Properties predicted by machine learning for possibly hypothetical materials

ML-DFT (r2SCAN) gives orthorhombic cobalt scandium oxide Co3ScO6 [Cmc21, No. 36] a distance to the next valence band of 0.017 eV.

ML-DFT (r2SCAN) gives orthorhombic rubidium gallium oxide RbGaO2 [Pbca, No. 61] a distance to the next valence band of 0.000 eV.

ML-r2SCAN+rVV10 gives triclinic BrH15IN3O3Si14 [P-1, No. 2] a distance to the next valence band of 0.061 eV.

ML-DFT (r2SCAN) gives tetragonal CuLa2NaO2Te2 [P-4m2, No. 115] a distance to the next valence band of 0.001 eV.

ML-DFT (r2SCAN) predicts that triclinic rubidium lead oxide Rb4PbO4 [P-1, No. 2] has a distance to the next valence band of 0.001 eV.

ML-r2SCAN+rVV10 predicts that Ba2SrCaGe2S8 [P21/c] has a distance to the next valence band of 0.001 eV.

ML-r2SCAN+rVV10 predicts that monoclinic Br5I3KNa [P21/m, No. 11] has a distance to the next valence band of 0.005 eV.

ML-DFT (r2SCAN) gives trigonal sodium lithium iridium hydride Na2LiIrH6 [P-3m1, No. 164] a distance to the next valence band of 0.000 eV.

ML-r2SCAN+rVV10 predicts that triclinic Al2Br2F6Ge [P-1, No. 2] has a distance to the next valence band of 0.918 eV.

ML-DFT (r2SCAN) predicts that Sm2TeO6 [C2/c] has a distance to the next valence band of 0.051 eV.

ML-DFT (r2SCAN) gives hexagonal BrO15Re3Sr5 [P63cm, No. 185] a distance to the next valence band of 0.000 eV.

ML-r2SCAN+rVV10 gives V2Mo2O11 [R-3m] a distance to the next valence band of 0.006 eV.

ML-r2SCAN+rVV10 gives Cs2Pb2US6 [P1] a distance to the next valence band of 0.317 eV.

ML-DFT (r2SCAN) predicts that orthorhombic barium tantalum oxide Ba5Ta2O10 [Cmc21, No. 36] has a distance to the next valence band of 0.001 eV.

ML-DFT (r2SCAN) gives Tl2Na2AuS4 [P-1] a distance to the next valence band of 0.271 eV.

ML-DFT (r2SCAN) predicts that monoclinic CuF4P [C2/c, No. 15] has a distance to the next valence band of 0.046 eV.

ML-DFT (r2SCAN) gives orthorhombic BiFO4S [Pnma, No. 62] a distance to the next valence band of 0.001 eV.

ML-DFT (r2SCAN) gives SrBaOS [Aem2] a distance to the next valence band of 0.025 eV.

ML-DFT (r2SCAN) predicts that Ho2O2S [P-3m1] has a distance to the next valence band of 0.001 eV.

ML-r2SCAN+rVV10 gives monoclinic FrNa2S4Sb [Cm, No. 8] a distance to the next valence band of 0.051 eV.

ML-r2SCAN+rVV10 predicts that orthorhombic Ba9S10Se5Zn6 [Immm, No. 71] has a distance to the next valence band of 0.025 eV.

ML-r2SCAN+rVV10 predicts that TiZn9W5O26 [P-3m1] has a distance to the next valence band of 0.003 eV.

ML-DFT (r2SCAN) predicts that triclinic calcium titanium telluride Ca3Ti2Te7 [P1, No. 1] has a distance to the next valence band of 0.094 eV.

ML-r2SCAN+rVV10 predicts that monoclinic C2H7IO2Se [P21/c, No. 14] has a distance to the next valence band of 0.001 eV.